1. amorphous In58Sn32Ga10 oxide: ML-r²SCAN+rVV10 (remark: a learned potential made the glass) ρ 6.66 g/cm^3
2. Si37.4B4.2O13.4N45 glass: ML-r²SCAN+rVV10 (remark: a learned potential made the glass) ρ 2.87 g/cm^3
3. gallium-silicon-selenium glass (17 at.% Ga, 11 at.% Si and 72 at.% Se): ML-r²SCAN+rVV10 (remark: a learned potential made the glass) ρ 4.10 g/cm^3
4. Si13.7Hf10.9La10.5O64.9 glass: ML-r²SCAN+rVV10 (remark: a learned potential made the glass) ρ 5.76 g/cm^3
5. non-crystalline Cu6La3Ni: ML-r²SCAN (remark: a learned potential made the glass) ρ 7.47 g/cm^3
6. tin-germanium-tellurium-sulfur glass (8 at.% Sn, 36 at.% Ge, 47 at.% Te and 9 at.% S): ML-r²SCAN+rVV10 (remark: a learned potential made the glass) ρ 5.37 g/cm^3
7. amorphous Si57Sr25B18 oxide: ML-r²SCAN+rVV10 (remark: a learned potential made the glass) ρ 2.89 g/cm^3
8. Te12.2Hf12.2Nb7.7O67.9 glass: ML-r²SCAN+rVV10 (remark: a learned potential made the glass) ρ 6.36 g/cm^3
9. Zr20.5Y15.4O64.1 glass: ML-r²SCAN+rVV10 (remark: a learned potential made the glass) ρ 5.38 g/cm^3
10. non-crystalline palladium-zirconium-titanium-lanthanum (41 at.% Pd, 31 at.% Zr, 19 at.% Ti and 9 at.% La): ML-r²SCAN (remark: a learned potential made the glass) ρ 7.86 g/cm^3
11. Ti17Ta7.1Si6.8Hf1.3O67.8 glass: ML-r²SCAN+rVV10 (remark: a learned potential made the glass) ρ 4.72 g/cm^3
12. Si12.3B12.3Zr6.5Al5.1O63.8 glass: ML-r²SCAN+rVV10 (remark: a learned potential made the glass) ρ 2.79 g/cm^3
13. Hf28.7Al10.6O35.2N25.5 glass: ML-r²SCAN+rVV10 (remark: a learned potential made the glass) ρ 8.58 g/cm^3
14. amorphous La84N16 oxide: ML-r²SCAN+rVV10 (remark: a learned potential made the glass) ρ 6.06 g/cm^3
15. amorphous Si65Cr35 oxide: ML-r²SCAN+rVV10 (remark: a learned potential made the glass) ρ 2.90 g/cm^3
16. Hf15Zr10.5Y9.4O65.1 glass: ML-r²SCAN+rVV10 (remark: a learned potential made the glass) ρ 7.17 g/cm^3
17. amorphous Ni95B5 oxynitride with 5% N: ML-r²SCAN+rVV10 (remark: a learned potential made the glass) ρ 5.58 g/cm^3
18. amorphous Sn85In10Si5 oxide: ML-r²SCAN+rVV10 (remark: a learned potential made the glass) ρ 6.41 g/cm^3
19. germanium-silicon-sulfur glass (36 at.% Ge, 20 at.% Si and 44 at.% S): ML-r²SCAN+rVV10 (remark: a learned potential made the glass) ρ 3.04 g/cm^3
20. Sn23.1Ba15.4O61.5 glass: ML-r²SCAN+rVV10 (remark: a learned potential made the glass) ρ 5.89 g/cm^3
21. Ta19.09Zr7.88Si2.42Al0.91O69.7 glass: ML-r²SCAN+rVV10 (remark: a learned potential made the glass) ρ 6.62 g/cm^3
22. Al29.4Sr13.2O57.4 glass: ML-r²SCAN+rVV10 (remark: a learned potential made the glass) ρ 3.49 g/cm^3
23. Ta14Hf8.7Zr8.4O69 glass: ML-r²SCAN+rVV10 (remark: a learned potential made the glass) ρ 7.68 g/cm^3
24. Al42.8Mg3.2O27N27 glass: ML-r²SCAN+rVV10 (remark: a learned potential made the glass) ρ 3.05 g/cm^3